ML estimates for possibly hypothetical materials.

Within ML-r2SCAN+rVV10, rhombohedral Fe8Te6SeS in R3m is found to have a smallest principal plasma frequency of 0.2 eV.
Within ML-DFT-r2SCAN, tetragonal La2Rh2Cu in P4/nmm is found to have a smallest principal plasma frequency of 2.8 eV.
Within ML-DFT-r2SCAN, tetragonal La3ZrZnAg2Sn2 in I-4m2 is found to have a smallest principal plasma frequency of 1.4 eV.
Within ML-DFT-r2SCAN, orthorhombic PtZnSn4 in Cmcm is found to have a smallest principal plasma frequency of 4.3 eV.
Within ML-DFT-r2SCAN, tetragonal BaGa3Ge in I4mm is found to have a smallest principal plasma frequency of 2.0 eV.
NbGeMn in R-3m was studied in ML-DFT-r2SCAN, where its smallest principal plasma frequency equals 1.9 eV.
FPt4La2Al in R-3m was studied in ML-DFT-r2SCAN, where its smallest principal plasma frequency equals 2.2 eV.
rhombohedral V3Cr8Fe2Rh2Au5 in R3m was studied in ML-DFT-r2SCAN, where its smallest principal plasma frequency equals 1.6 eV.
Within ML-DFT-r2SCAN, CuAgPd2RuAu3 in P-1 is found to have a smallest principal plasma frequency of 3.1 eV.
Within ML-DFT-r2SCAN, Ca3Si2Ge2Ir2 in P1 is found to have a smallest principal plasma frequency of 2.0 eV.
Within ML-DFT-r2SCAN, tetragonal HfV2As in P4/nmm is found to have a smallest principal plasma frequency of 2.2 eV.
Within ML-DFT-r2SCAN, La2Ni3PtSn4 in P-4m2 is found to have a smallest principal plasma frequency of 3.4 eV.
Within ML-DFT-r2SCAN, orthorhombic MnPtP in Pnma is found to have a smallest principal plasma frequency of 2.5 eV.
orthorhombic Ni2Ag3Ga in Pmm2 was studied in ML-DFT-r2SCAN, where its smallest principal plasma frequency equals 4.4 eV.
tetragonal La26GeSe30S4 in P-4 was studied in ML-DFT-r2SCAN, where its smallest principal plasma frequency equals 1.9 eV.
Zr3Nb4Pd3 in P63/mmc was studied in ML-DFT-r2SCAN, where its smallest principal plasma frequency equals 2.6 eV.